Estimates for ideal, clean interfaces

ZrRh3(100) [Pm-3m] covered by NdHg(110) [Pm-3m] | ML-r2SCAN+rVV10 | interfacial work of separation 3.5 J/m2
F-43m ScAuSn(110) on I-42m Cu2CdGeTe4(001) | ML-r2SCAN+rVV10 | interfacial work of separation 1.3 J/m2
Ca(001)/Sr-terminated SrHfO3(101) (orthorhombic perovskite type) | ML-r2SCAN+rVV10 (remark: this method failed a lab check: a work of adhesion's change between two substrates) | interfacial work of separation 0.7 J/m2
SrAgP(10-10) [P63/mmc] covered by FeCo(110) [Pm-3m] | ML-r2SCAN+rVV10 (remark: this method failed a lab check: work of separation) | interfacial work of separation 1.7 J/m2
SiTe2(0001) [P-3m1] covered by MoO2(10-1) [P21/c] | ML-r2SCAN+rVV10 | interfacial work of separation 0.3 J/m2
Co2FeAl(100) [Fm-3m] covered by Cu3Ge(001) [Pmmn] | ML-r2SCAN+rVV10 | interfacial work of separation 3.7 J/m2
Bi2Te2S(0001) [R-3m] covered by NbTe2(20-1) [C2/m] | ML-r2SCAN+rVV10 (remark: this method failed a lab check: work of separation) | interfacial work of separation 0.3 J/m2
P-3m1 Ag2F(10-10) on P6/mmm LaGa2(10-11) | ML-r2SCAN+rVV10 | interfacial work of separation 2.5 J/m2
InTaO4(010) [P2/c] covered by NbB(010) [Cmcm] | ML-r2SCAN+rVV10 (remark: this method failed a lab check: work of separation) | interfacial work of separation 3.2 J/m2
CaMg2N2(10-11) [P-3m1] covered by VNi3(001) [I4/mmm] | ML-r2SCAN+rVV10 (remark: this method failed a lab check: work of separation) | interfacial work of separation 2.1 J/m2
Te2O5(001) [P21] covered by Ir(111) [Fm-3m] | ML-r2SCAN+rVV10 (remark: this method failed a lab check: work of separation) | interfacial work of separation 1.4 J/m2
ScPd3(110) [Pm-3m] covered by SrSn(010) [Cmcm] | ML-r2SCAN+rVV10 | interfacial work of separation 2.2 J/m2
HfO2(001) [Pbca] covered by TaN(100) [Fm-3m] | ML-r2SCAN+rVV10 (remark: this method failed a lab check: work of separation) | interfacial work of separation 2.2 J/m2
Zr(0001)/HfC(001) (rock salt type) | ML-r2SCAN+rVV10 (remark: this method has passed no lab check, and failed one on pairs that react) | interfacial work of separation 3.1 J/m2
ZnIn2Se4(100) [I-4] covered by HfSi2(010) [Cmcm] | ML-r2SCAN+rVV10 (remark: this method failed a lab check: work of separation) | interfacial work of separation 1.3 J/m2
Fd-3m LaRu2(110) on Fm-3m CdF2(110) | ML-r2SCAN+rVV10 (remark: this method failed a lab check: work of separation) | interfacial work of separation 2.5 J/m2
Fm-3m LaS(100) on P63/mmc Be(0001) | ML-r2SCAN+rVV10 | interfacial work of separation 1.8 J/m2
P6422 TaSi2(10-10) on Fm-3m BaO(100) | ML-r2SCAN+rVV10 (remark: this method failed a lab check: work of separation) | interfacial work of separation 1.9 J/m2
K2PtCl6(110) [Fm-3m] covered by Pt(111) [Fm-3m] | ML-r2SCAN+rVV10 (remark: this method failed a lab check: work of separation) | interfacial work of separation 0.6 J/m2
Ca2GeO4(101) [Pnma] covered by Hf2Si(001) [I4/mcm] | ML-r2SCAN+rVV10 (remark: this method failed a lab check: work of separation) | interfacial work of separation 1.5 J/m2
BaTe3(001) [P-421m] covered by Ir2P(100) [Fm-3m] | ML-r2SCAN+rVV10 (remark: this method failed a lab check: work of separation) | interfacial work of separation 2.7 J/m2
Ni(001)/LaOCl(001) (matlockite type) | ML-r2SCAN+rVV10 (remark: this method failed a lab check: a work of adhesion's change between two substrates) | interfacial work of separation 0.8 J/m2
Mo(110) on SrMoO4(001) (scheelite structure) | ML-r2SCAN+rVV10 (remark: this method failed a lab check: a work of adhesion's change between two substrates) | interfacial work of separation 1.5 J/m2
I-42d AgGaTe2(110) on R-3m CuGaO2(01-12) | ML-r2SCAN+rVV10 | interfacial work of separation 0.7 J/m2